Machine-learning estimates, not calculations

With surrogate r2SCAN+rVV10, we obtain for γ-Ni(100) grown on body-centered cubic Li(100) an ideal work of separation (W_sep) of 2.6 J/m².
Calculations on cubic Ir(111) grown on hexagonal Pt2Si3(10-10) with surrogate r2SCAN+rVV10 yield an ideal work of separation (W_sep) of 3.6 J/m².
With surrogate r2SCAN+rVV10, we obtain for tetragonal K2UO4(001) grown on tetragonal BaO2(110) an ideal work of separation (W_sep) of 0.6 J/m².
With surrogate r2SCAN+rVV10, we obtain for a Mo(110)/Na2O(110) stack (remark: this method failed a lab check: a work of adhesion's change between two substrates) a separation work of 1.5 J/m².
With surrogate r2SCAN+rVV10, we obtain for wurtzite CuI(11-20) grown on MgAgAs-type HoAuSn(110) an ideal work of separation (W_sep) of 1 J/m².
Calculations on orthorhombic Y3TaO7(010) grown on orthorhombic BiVO4(010) with surrogate r2SCAN+rVV10 yield an ideal work of separation (W_sep) of 1.3 J/m².
With surrogate r2SCAN+rVV10, we obtain for trigonal SrMg2N2(10-11) grown on cubic LiCl(100) an ideal work of separation (W_sep) of 0.6 J/m².
With surrogate r2SCAN+rVV10, we obtain for face-centered cubic Au(100) grown on cubic AlP(110) (remark: this method failed a lab check: work of separation) an ideal work of separation (W_sep) of 1.6 J/m².
With surrogate r2SCAN+rVV10, we obtain for pyrite-type PdAs2(100) grown on body-centered cubic Ag3PO4(100) (remark: this method failed a lab check: work of separation) an ideal work of separation (W_sep) of 1.4 J/m².
With surrogate r2SCAN+rVV10, we obtain for body-centered cubic V(110) grown on hexagonal BaAgSb(10-10) (remark: this method failed a lab check: work of separation) an ideal work of separation (W_sep) of 1.6 J/m².
Calculations on anti-ThCr2Si2-type Gd2BiO2(001) grown on orthorhombic PtGe(011) with surrogate r2SCAN+rVV10 yield an ideal work of separation (W_sep) of 2.3 J/m².
Calculations on B2 PrHg(111) grown on hexagonal ScB2(10-11) with surrogate r2SCAN+rVV10 yield an ideal work of separation (W_sep) of 2.1 J/m².